The numbers that follow are not calculations or measurements: all are machine-learned estimates of what the specified method would give. Some random noise has been added.

We consider an Ag–Sb defect pair (Ag_{i}–Sb_{N}) in h-BN, for which the estimated HSE06 pairing energy (neutral defects, > 0 is attractive) is 0.4 eV.
Estimated interface segregation energy (referenced to the dopant inside the semiconductor, negative if the best interface site attracts it) for Al on a host lattice site at the interface that Ge(110) forms with Tl (remark: an idealized interface) (estimated r2SCAN): -0.4 eV.
The binding energy Eb for neutral defects (positive = bound) obtained with estimated HSE06 for zinc replacing boron neighboring interstitial gold in h-boron nitride is 2.7 eV.
Density functional theory with estimated HSE06 puts the association energy for neutral pair from neutral constituents (energy cost of separating the pair) for a vacancy of O next to Re on Ti's site in anatase TiO2 (I41/amd) at about 1.11 eV.
If estimated HSE06 is used for the Zn adatom and a single Zn adatom side by side in ML MoS2, the resulting pair dissociation energy (energy needed to split the neutral pair into isolated neutral defects) is 1.8 eV.
The interfacial dopant segregation energy that estimated r2SCAN assigns to an interface between Ti (hcp) and Ge(110) containing a single Ag interstitial (remark: an idealized interface) is about -2.4 eV.
Note on the vanadium interstitial at the plane of contact between a-SrO and SiGe(100) (remark: an idealized interface; a learned potential made the glass): segregation energy per atom (most stable interface position minus a position inside the semiconductor) with estimated r2SCAN is -2.42 eV.
In the estimated r2SCAN description of the Na(110)/OsB2(110) interface after the addition of 9.0e14 C atoms per square centimetre (remark: not checked against measurements), the relaxed separation energy per unit area is about 1.02 J/m².
Applied to tellurium substituting for oxygen next to titanium substituting for lanthanum in hexagonal lanthanum(III) oxide, estimated HSE06 gives the binding energy (positive if they attract) (between neutral defects) as 0.93 eV.
The E_bind (neutral pair from neutral constituents, isolated defects minus complex) for a complex of a vacancy on the N sublattice and a W interstitial in wurtzite AlN, according to estimated HSE06, is 3.4 eV.
We report the estimated HSE06 pairing energy (positive if bound) for neutral pair from neutral constituents for the scandium-selenium pair (Sc_{i}–Se_{O}) in rhombohedral lanthanum aluminum oxide as 0.9 eV.
Estimated r2SCAN relaxed interfacial work of separation for Sn(100)/Mo5Si3(101) with 1.3e15 atoms/cm² of Cl between film and substrate (remark: not checked against measurements): 0.7 J/m².
The value we adopt for the estimated HSE06 binding energy (neutral pair from neutral constituents, isolated defects minus complex) of the yttrium–hafnium complex (Y_Ge–Hf_Ge) in Ge (germanium) is 2.06 eV.
